# Estimates from a network trained on simulations for materials that may not exist (not calculations)

amorphous Si84Y12Al4 oxynitride with 40% N | ML-r2SCAN with HSE06's shift (remark: a learned potential made the glass; this method failed a lab check) | estimated E<sub>Tauc</sub>: 4.98 eV
amorphous Mo61Si29B10 oxide | ML-r2SCAN with HSE06's shift (remark: a learned potential made the glass; this method failed a lab check) | estimated E<sub>Tauc</sub>: 4.11 eV
amorphous Ta<sub>0.33</sub>Hf<sub>0.29</sub>Y<sub>0.24</sub>Ti<sub>0.14</sub>O<sub>x</sub> | ML-r2SCAN with HSE06's shift (remark: a learned potential made the glass; this method failed a lab check) | estimated E<sub>Tauc</sub>: 4.52 eV
amorphous B47Si37P16 oxide | ML-r2SCAN with HSE06's shift (remark: a learned potential made the glass; this method failed a lab check) | estimated E<sub>Tauc</sub>: 7.90 eV
amorphous silicon hafnium oxide (Hf/(Si+Hf) = 0.5) | ML-r2SCAN with HSE06's shift (remark: a learned potential made the glass; this method failed a lab check) | estimated E<sub>Tauc</sub>: 5.99 eV
amorphous Ca54Si46 oxynitride with 77% N | ML-r2SCAN with HSE06's shift (remark: a learned potential made the glass; this method failed a lab check) | estimated E<sub>Tauc</sub>: 3.93 eV
amorphous Si84Mg16 oxide | ML-r2SCAN with HSE06's shift (remark: a learned potential made the glass; this method failed a lab check) | estimated E<sub>Tauc</sub>: 6.84 eV
amorphous Sb33Te53Se14 | ML-r2SCAN with HSE06's shift (remark: a learned potential made the glass; this method failed a lab check) | estimated E<sub>Tauc</sub>: 0.69 eV
amorphous Ga–Te–Se (27 at.% Ga, 67 at.% Te and 6 at.% Se) | ML-r2SCAN with HSE06's shift (remark: a learned potential made the glass; this method failed a lab check) | estimated E<sub>Tauc</sub>: 0.73 eV
amorphous Si<sub>0.55</sub>B<sub>0.32</sub>Sr<sub>0.13</sub>O<sub>x</sub> | ML-r2SCAN with HSE06's shift (remark: a learned potential made the glass; this method failed a lab check) | estimated E<sub>Tauc</sub>: 7.06 eV
amorphous In–As–Se (19 at.% In, 31 at.% As and 50 at.% Se) | ML-r2SCAN with HSE06's shift (remark: a learned potential made the glass; this method failed a lab check) | estimated E<sub>Tauc</sub>: 1.30 eV
amorphous Al<sub>0.52</sub>Nb<sub>0.3</sub>Ta<sub>0.18</sub>O<sub>x</sub> | ML-r2SCAN with HSE06's shift (remark: a learned potential made the glass; this method failed a lab check) | estimated E<sub>Tauc</sub>: 4.44 eV
amorphous Zn<sub>0.49</sub>W<sub>0.23</sub>Si<sub>0.15</sub>Te<sub>0.13</sub>O<sub>x</sub> | ML-r2SCAN with HSE06's shift (remark: a learned potential made the glass; this method failed a lab check) | estimated E<sub>Tauc</sub>: 4.14 eV
amorphous Bi<sub>0.52</sub>Ti<sub>0.48</sub>O<sub>x</sub> | ML-r2SCAN with HSE06's shift (remark: a learned potential made the glass; this method failed a lab check) | estimated E<sub>Tauc</sub>: 3.61 eV
amorphous Ta-Si-O-N (cation ratio Ta:Si = 69:31, N/(N+O) = 0.2) | ML-r2SCAN with HSE06's shift (remark: a learned potential made the glass; this method failed a lab check) | estimated E<sub>Tauc</sub>: 3.86 eV
amorphous Sn39In34Al15Zn12 oxide | ML-r2SCAN with HSE06's shift (remark: a learned potential made the glass; this method failed a lab check) | estimated E<sub>Tauc</sub>: 2.39 eV
amorphous Zr73Sc27 oxide | ML-r2SCAN with HSE06's shift (remark: a learned potential made the glass; this method failed a lab check) | estimated E<sub>Tauc</sub>: 5.14 eV
amorphous As–Sb–Se (40 at.% As, 26 at.% Sb and 34 at.% Se) | ML-r2SCAN with HSE06's shift (remark: a learned potential made the glass; this method failed a lab check) | estimated E<sub>Tauc</sub>: 0.91 eV
amorphous Al<sub>0.44</sub>Ta<sub>0.33</sub>Si<sub>0.23</sub>O<sub>x</sub> | ML-r2SCAN with HSE06's shift (remark: a learned potential made the glass; this method failed a lab check) | estimated E<sub>Tauc</sub>: 5.04 eV
amorphous Ge26Si23Se51 | ML-r2SCAN with HSE06's shift (remark: a learned potential made the glass; this method failed a lab check) | estimated E<sub>Tauc</sub>: 1.31 eV
amorphous Si77P15B8 oxide | ML-r2SCAN with HSE06's shift (remark: a learned potential made the glass; this method failed a lab check) | estimated E<sub>Tauc</sub>: 7.96 eV
amorphous Si14S86 | ML-r2SCAN with HSE06's shift (remark: a learned potential made the glass; this method failed a lab check) | estimated E<sub>Tauc</sub>: 2.59 eV
amorphous In<sub>0.55</sub>Ge<sub>0.29</sub>W<sub>0.16</sub>O<sub>x</sub> | ML-r2SCAN with HSE06's shift (remark: a learned potential made the glass; this method failed a lab check) | estimated E<sub>Tauc</sub>: 3.52 eV
amorphous La<sub>0.6</sub>Hf<sub>0.18</sub>Sr<sub>0.12</sub>Si<sub>0.1</sub>O<sub>x</sub> | ML-r2SCAN with HSE06's shift (remark: a learned potential made the glass; this method failed a lab check) | estimated E<sub>Tauc</sub>: 5.27 eV